Rough figures, taken from calculations and perturbed at random.

For N on O's site next to P on Si's site in ZrSiO4 (I41/amd) (remark: N_O–P_Si(+6) may not be converged; N_O–P_Si(+5) may not be converged; the host may rearrange around N_O–P_Si(+5)), approximate HSE06 gives the transition level (6+/5+) below E_c as 6.31 eV.
This section concerns Pd(001) on MgSiN2(100) (β-NaFeO2 structure), whose φ_Bn in approximate r²SCAN+rVV10 with HSE06 band edges is 3.47 eV.
If approximate r²SCAN (VASP, unrelaxed, k points: 4, spin orbit: False) is used for Sb substituting for Ge in plane 3 of the Si₀.₅Ge₀.₅/amorphous Ni₀.₅₀(Si,Ge)0.50 interface (site 4, coordinated by 4 Si, sample 2), the resulting change in electron barrier height (ΔΦ_B,n) is -0.65 eV.
In this work, the activation energy of diffusion for Nb migration by the vacancy mechanism in Co (P63/mmc, hcp, on Co's site, paired with a vacancy of Co) at the approximate r2SCAN level is about 2.87 eV.
We consider a C–Se defect pair (CP–SeP) in indium(III) phosphide (InP), for which the approximate HSE06 E_bind (positive = bound) for neutral defects is 1.87 eV.
Checked the approximate HSE06 site-energy difference ΔE (In₀.₅Ga₀.₅P interior − GaAs interior) for interstitial F at the In₀.₅Ga₀.₅P/GaAs(001) interface (1.56×10¹⁴ per cm²) and got 0.05 eV.
Approximate HSE06 E_bind (positive = bound) for neutral defects for a Cd–Ga defect pair (Cd_Ga–Gaᵢ) in gallium(III) nitride (GaN): about 4.2 eV.
Q: What is the approximate r2SCAN E_bind (positive = bound) for Si_B• + Si_B• -> (Si_B–Si_B)•• for a Si–Si defect pair (SiB–SiB) in boron nitride (BN) (F4̄3m, No. 216)? A: about -0.9 eV.
According to approximate HSE06, the E_bind (positive = bound) for neutral defects for a Zn–Zn defect pair (ZnGa–ZnGa) in gallium(III) phosphide (GaP) equals -0.14 eV.
According to approximate r2SCAN, the energy barrier for three-dimensional migration for Snᵢ diffusion in aluminum arsenide (AlAs) (doubly positive) equals about 0.75 eV.
Note that the approximate r2SCAN migration barrier E_m in the [0 0 1] direction for Snᵢ diffusion in zircon-type ZrSiO₄ (net charge +4) (remark: In r2SCAN a form with the displaced host atom further from the guest, or the host further rearranged, lies up to 0.6 eV below the lowest compact form) is about 0.7 eV.
Using approximate r2SCAN, we find that the interfacial segregation energy relative to bulk AlAs for interfacial Fe occupying Al or Ga lattice sites in the AlAs/GaAs(001) heterostructure (1.56×10¹⁴ per cm²) is about -0.03 eV.
Estimated migration barrier E_m in the [0 1 0] direction for Siᵢ diffusion in θ-aluminium oxide (net charge 0) (approximate HSE06): 0.26 eV.
